Estimated by a model fitted to DFT

bixbyite In2O3 in Ia-3, Al on In's site next to B on In's site
functional: ML-HSE
E_b ((Al_In-B_In)⁺¹ formed from Al_In⁰ + B_In⁺¹, energy cost of separating the pair): 0.29 eV

baddeleyite-type HfO2, Si_Hf-Sc_Hf
functional: surrogate HSE
E_b ((Sc_Hf-Si_Hf)⁻³ formed from Sc_Hf⁻¹ + Si_Hf⁻², energy cost of separating the pair): -0.19 eV